Formula  Space group  Case  Theory  Remark  Result
TiNi2RuPb2O7  Imma  -  ML-r²SCAN+U  -  energy of formation -1.63 eV per atom
melt-quenched amorphous silicon zinc tungsten phosphorus oxide (Si0.5Zn0.31W0.14P0.05O1.855)  -  -  ML-r²SCAN with HSE06's shift  a learned potential made the glass; this method failed a lab check  predicted Tauc gap 4.71 eV
Fe2Mo3O12 (iron(III) molybdate)  P21/c  (001) face  ML-r²SCAN+U+rVV10  -  ionization potential 8.45 eV
Ag11Cr6O24  C2/m  -  ML-r²SCAN+U  without LO-TO splitting  top optical phonon 909 cm⁻¹
amorphous Si56Ti23Ca21 oxide  -  -  ML-r²SCAN+rVV10  a learned potential made the glass  Young's modulus 72 GPa
Hf24Ge7O60(CO4)  P-42m  O vacancy  ML-r²SCAN with HSE06 band edges  further charges may be stable  transition level above valence band (0/-1) 5.09 eV
Rb2LiAlCdP4  P-1  -  ML-r²SCAN, quasi-harmonic to first order  -  mean linear thermal expansion at 300 K by r2SCAN 19.8 10⁻⁶/K
CaYGe3  Cmcm  (131) face  ML-r²SCAN  -  surface energy 0.65 J/m²
V2Ru5Si  Pbam  -  ML-r²SCAN  -  shear modulus 146 GPa
Cd0.75Mg0.25Te/In0.4375Al0.5625As on MgS0.25Te0.75(001)  -  -  ML-HSE06 + SOC  this method failed a lab check  hole barrier from the first layer into the second -0.11 eV
Cu(100) on BeTe(100), lattice match 2  -  -  ML-r²SCAN+rVV10 with HSE06 band edges  this method failed a lab check  electron barrier 1.77 eV
C6H5FN2O4  Pc  -  ML-r²SCAN+rVV10  -  hole mass 10.1 m_e
Sc4Rh2Pt3  C2/m  -  ML-r²SCAN  -  plasma frequency 3.76 eV
4H-SiC covered by a-Zr0.9P0.1O2.05  -  -  ML-r²SCAN with hybrid band edges  a learned potential made the glass; this method failed a lab check  electron barrier 0.58 eV
LaSi in contact with GaN(10-10)  -  -  ML-r²SCAN with HSE06 band edges  this method failed a lab check  electron barrier 0.92 eV
Bi2TeO6(010)/CuBSe2(101) interface  -  -  ML-r²SCAN+rVV10 with HSE06 band edges  -  valence offset (film less substrate) -2.07 eV
AsCoSiO6  Pnma  -  ML-r²SCAN  -  hole mass 4.3 m_e
Y10Zr2Si3Tc15  P2  (10-1) face  ML-r²SCAN  -  surface energy 1.81 J/m²
CuInGeSe4  I-4  Sn on In's site  ML-r²SCAN+rVV10 with HSE06 band edges  further charges may be stable  transition level above valence band (+1/0) 1.31 eV
monolayer SnSe2 on TiTe2  -  -  ML-r²SCAN+rVV10  -  unrelaxed work of separation 0.25 J/m²
interface of Ga0.375In0.625As with InAs, coherently strained to (110)-oriented GaP  -  -  ML-HSE06 + SOC  this method failed a lab check  hole barrier from the first layer into the second -0.12 eV
melt-quenched amorphous zirconium silicon magnesium boron oxide (Zr0.51Si0.24Mg0.18B0.07O1.785)  -  -  ML-r²SCAN+rVV10  a learned potential made the glass  density 4.19 g/cm³
CdNb deposited on a-ZrO2  -  -  ML-r²SCAN  a learned potential made the glass  unrelaxed work of separation 0.88 J/m²
Li2Pa2Zn4As3Br17  Pbca  -  ML-r²SCAN+rVV10  -  hole mass 20.1 m_e